ML estimates for materials that may not exist (not simulated directly)

[ML-r²SCAN shifted to the HSE06 gap] BaGa(BO3)F2 in P63/m: birefringence Δn at 589 nm = 0.04
[ML-r²SCAN+U+rVV10] ordered Cs0.5Rb0.5MnPbBr5 in P-1, triclinic: energy separation to the next conduction band of the same spin = 0.1 eV
[ML-r²SCAN+rVV10] Pr2 S1 Te2 in Cmc21, orthorhombic: 11 component of the elastic stiffness tensor in Voigt notation = 90 GPa
[ML-r2SCAN meta-GGA] rhodium boride (Rh3B2) in R-3c, rhombohedral: ρ0λ along the best axis = 10 ×10⁻¹⁶ Ω m²